Formula, Functional, Remark, Result
Zr46Ni12Mo4B38 glass (at.%), ML-r²SCAN, a learned potential made the glass; the modulus is about 15% above a fully relaxed glass's, Young's modulus 148 GPa
AlGaSb2(001)/ScNi2 interface, ML-r2SCAN with HSE06 band edges, this method failed a lab check, Ec − EF at the interface 0.32 eV